Estimated by a model fitted to DFT

Task: estimate the ML-estimated r2SCAN+rVV10 result for Au(111) [Fm-3m]/CaCl$_{2}$(100) [Pnnm] (remark: this method failed a lab check: work of separation).
Answer: work of separation 0.3 J/m²

Q: What does ML-estimated r2SCAN+rVV10 give for Pd(110) [Fm-3m]/YF$_{3}$(101) [Pnma] (remark: this method failed a lab check: work of separation)?
A: The work of separation is 0.5 J/m².

Q: What does ML-estimated r2SCAN+rVV10 give for Al(001) on Sr2TiO4(001) (K2NiF4 structure) (remark: this method failed a lab check: a work of adhesion's change between two substrates)?
A: The work of separation is 1 J/m².

Task: estimate the ML-estimated r2SCAN+rVV10 result for LuMg(100) [Pm-3m]/NiSb(10-11) [P6$_{3}$/mmc].
Answer: work of separation 3.6 J/m²

Q: What does ML-estimated r2SCAN+rVV10 give for LaInO$_{3}$(010) with a Rh(111) overlayer (remark: this method failed a lab check: a work of adhesion's change between two substrates)?
A: The work of separation is 2.2 J/m².

Q: What does ML-estimated r2SCAN+rVV10 give for RuSe$_{2}$(100) [Pa-3]/ZrO$_{2}$(001) [P4$_{2}$/nmc]?
A: The work of separation is 0.3 J/m².

Task: estimate the ML-estimated r2SCAN+rVV10 result for RuO$_{2}$(110) [P4$_{2}$/mnm]/K$_{3}$OI(110) [Pm-3m] (remark: this method failed a lab check: work of separation).
Answer: work of separation 0.7 J/m²

Q: What does ML-estimated r2SCAN+rVV10 give for AgInS$_{2}$(110) [I-42d]/BaSrTi$_{2}$O$_{6}$(100) [I4mm] [perovskite (110)]?
A: The work of separation is 0.8 J/m².

Task: estimate the ML-estimated r2SCAN+rVV10 result for NbIr(110) [P4/mmm]/CoSn$_{2}$(101) [I4/mcm].
Answer: work of separation 3.4 J/m²

Task: estimate the ML-estimated r2SCAN+rVV10 result for Pm-3m TbHg(110) on Pnma TiSi(001).
Answer: work of separation 2.3 J/m²

Task: estimate the ML-estimated r2SCAN+rVV10 result for Si$_{3}$Ge(210) [P-4m2] [diamond structure (310)]/MgH$_{2}$(101) [P4$_{2}$/mnm].
Answer: work of separation 1.4 J/m²

Task: estimate the ML-estimated r2SCAN+rVV10 result for LaMg$_{3}$(100) [Fm-3m]/NbRh$_{3}$(110) [Pm-3m].
Answer: work of separation 4 J/m²

Task: estimate the ML-estimated r2SCAN+rVV10 result for Fe(110) [Im-3m]/Cr$_{5}$B$_{3}$(112) [I4/mcm].
Answer: work of separation 5.3 J/m²

Task: estimate the ML-estimated r2SCAN+rVV10 result for Pm-3m TmTl(111) on P63/mmc Nb2GaC(0001).
Answer: work of separation 3.1 J/m²

Q: What does ML-estimated r2SCAN+rVV10 give for SrRuO$_{3}$(100) [Pnma]/LaCuO$_{3}$(01-12) [R-3c]?
A: The work of separation is 2.9 J/m².

Q: What does ML-estimated r2SCAN+rVV10 give for MnPt(001) [P4/mmm]/BaCu$_{4}$S$_{3}$(010) [Cmcm] (remark: this method failed a lab check: work of separation)?
A: The work of separation is 1.5 J/m².

Q: What does ML-estimated r2SCAN+rVV10 give for Ni$_{3}$Si(110) [Pm-3m]/PrHg(100) [Pm-3m]?
A: The work of separation is 3.7 J/m².

Q: What does ML-estimated r2SCAN+rVV10 give for P63mc InN(10-10) on Fm-3m BaO(100)?
A: The work of separation is 1 J/m².

Task: estimate the ML-estimated r2SCAN+rVV10 result for Cr$_{3}$C$_{2}$(001) [Pnma]/Y$_{2}$BiO$_{2}$(001) [I4/mmm].
Answer: work of separation 2.7 J/m²

Task: estimate the ML-estimated r2SCAN+rVV10 result for LaGa$_{2}$(10-11) [P6/mmm]/WC(10-10) [P-6m2].
Answer: work of separation 2.8 J/m²

Task: estimate the ML-estimated r2SCAN+rVV10 result for SrZn$_{2}$P$_{2}$(10-11) [P-3m1]/CaZn$_{2}$P$_{2}$(10-11) [P-3m1].
Answer: work of separation 1.3 J/m²

Q: What does ML-estimated r2SCAN+rVV10 give for NiSb$_{2}$(010) [Pnnm]/YB$_{4}$(110) [P4/mbm]?
A: The work of separation is 2.2 J/m².

Task: estimate the ML-estimated r2SCAN+rVV10 result for Pb(111) on TeO2(101) (paratellurite structure) (remark: this method failed a lab check: a work of adhesion's change between two substrates).
Answer: work of separation 0.4 J/m²

Q: What does ML-estimated r2SCAN+rVV10 give for LuS(100) [Fm-3m]/Nb$_{2}$AlC(0001) [P6$_{3}$/mmc]?
A: The work of separation is 2.6 J/m².